Machine-learning estimates, not calculations

ML-predicted hybrid DFT (HSE06) predicts that a Fe interstitial defect complexed with a Be atom occupying a Ga lattice site in AsGa has a binding energy (positive if they attract) (Be_Ga(-1) + Fe_i(+1) → Be_Ga–Fe_i(0)) of 0.53 eV.

ML-predicted hybrid DFT (HSE06) gives an O atom occupying a P lattice site complexed with a B atom occupying a Ga lattice site in GaP a binding energy (positive if they attract) (B_Ga(0) + O_P(-1) → B_Ga–O_P(-1)) of 0.49 eV.

estimated hybrid DFT (HSE06) predicts that a vanadium atom occupying a Si lattice site complexed with an As atom occupying a Si lattice site in zinc-blende GeSi in F4̄3m (an ordered alloy) has a binding energy (positive if they attract) (Fermi level at the conduction band's bottom) of 0.37 eV.

ML-hybrid DFT (HSE06) predicts that a Mn atom occupying an Al lattice site complexed with a Ga atom occupying an Al lattice site in AlN has a binding energy (positive if they attract) (Fermi level at the valence band's top) of -0.01 eV.

ML-hybrid DFT (HSE06) gives a K interstitial defect complexed with an Ag atom occupying a Zn lattice site in TeZn a binding energy (positive if they attract) (between neutral defects) of 2.5 eV.

ML-hybrid DFT (HSE06) predicts that C on O's site next to Li on Al's site in α-Al2O3 in R-3c has a binding energy (positive if they attract) (C_O(-2) + Li_Al(-2) → C_O–Li_Al(-4)) of -1.49 eV.

estimated hybrid DFT (HSE06) gives Te at a substitutional site complexed with Te at a substitutional site in Ge a binding energy (positive if they attract) (Te_Ge(+2) + Te_Ge(+2) + 2 e⁻ → Te_Ge–Te_Ge(+2)) of -0.13 eV.

ML-predicted hybrid DFT (HSE06) gives an Y atom occupying a Mo lattice site complexed with a Fe atom occupying a Mo lattice site in 2H-MoS₂ a binding energy (positive if they attract) (between neutral defects) of 0.04 eV.